Provenance: each value below was estimated by a machine-learned model emulating the named method, and none was calculated or measured. Some random noise has been added.

In the case of the complex formed when the Na interstitial joins a dopant-vacancy complex of composition Zn2V in germanium, the neutral-interstitial binding energy from ML-HSE06 is 2.62 eV.
For the neutral-pair binding energy (positive when the pair is more stable than its separate neutral parts) for the nearest-neighbour pair of an extra Pd atom between lattice sites and S substituting for Si in Si (Fd-3m), the ML-HSE06 value is 1.1 eV.
In ML-r2SCAN+rVV10, the relaxed separation work (lower of the values for leaving the impurity on the film or on the substrate) associated with the Sn(100)/NbN(001) (rock salt structure) interface after the addition of a sheet density of 9.3e14 H atoms per cm² (remark: this method has passed no lab check, and failed one on pairs that react) is 0.5 J/m².
For GaSb (F-43m) containing substitutional Si on the Ga site and a single O atom replacing Sb as nearest neighbours, the association energy (energy released on pairing, with all species neutral) expected from ML-HSE06 is about 0.75 eV.
What does ML-r2SCAN give for the relaxed work of separation (cost per unit area of detaching the film, with the impurity on the more favourable face) of the Ca(111)-on-TiSi(210) (FeB structure) interface carrying a sheet density of 1.3e15 B atoms per cm² (remark: not checked against measurements)? 2.2 J/m².
For YAs on SiGe(001) with a single Li interstitial at the interface (remark: an idealized interface), we find the ML-r2SCAN segregation energy (best interface site versus semiconductor bulk, negative values favour pile-up) to be -1.1 eV.
For the segregation energy (dopant energy at the best interface site minus that inside the semiconductor) of the YS/Si(111) heterointerface hosting substitutional Be (remark: an idealized interface), ML-r2SCAN yields about -0.76 eV.
For In on the Si sublattice at the plane of contact between MoNi4 and Si(111) (remark: an idealized interface), we find the ML-r2SCAN segregation energy per dopant atom to be -1.3 eV.
The entry for the 1NN complex of one Sb atom in place of a host Ge atom with Sr on the Si sublattice in SiGe, ordered as zinc blende (the real alloy is random) records the ML-HSE06 defect-pair binding energy (all species neutral, positive for attraction) as 1.47 eV.
For Te on the Si sublattice located at the Si(110)/Sn (white tin) boundary (remark: an idealized interface), the segregation energy (best interface site versus semiconductor bulk, negative values favour pile-up) at the ML-r2SCAN level of theory is -1.4 eV.
[ML-HSE06] The complex binding energy (sum of the two neutral formation energies minus that of the neutral pair) for the B_i defect with a single Ag interstitial as its nearest neighbour in SiGe (F-43m) is 1.19 eV.
Within the ML-r2SCAN approximation, the bulk-to-interface segregation energy for an interstitial Ag atom at the Au/Ge(110) interface (remark: an idealized interface) takes the value about -1.64 eV.
The pair binding energy (neutral charge states, negative if unbound) for Ga2O3 containing one N atom in place of a host O atom and As occupying one Ga site as nearest neighbours, according to ML-HSE06, is 3.3 eV.
Entry for the Ni_i defect where RhIn (relaxed from COD 1539275) meets Si(001) (remark: an idealized interface): ML-r2SCAN bulk-to-interface segregation energy = -1.3 eV.
The ML-HSE06 defect-pair binding energy (all species neutral, positive for attraction) for Cd on the Ga sublattice with the Mg_In substitutional defect as its nearest neighbour in In0.5Ga0.5As, with In and Ga in alternate (001) planes (the real alloy is mostly random) is about 0.27 eV.
Within the ML-HSE06 approximation, the binding energy (cost of moving the two defects far apart, all species neutral) for a pair of adjacent defects in La2O3 comprising one vanadium atom in an interstitial position and one Ti atom in place of a host La atom takes the value 2.1 eV.
